SrMg(111)/Y3Ge4(001) stack / ML-r2SCAN+rVV10 / contact potential: -0.78 eV
TiVRu2 (Fm-3m) / ML-r²SCAN / log moment slope with log volume: 4.72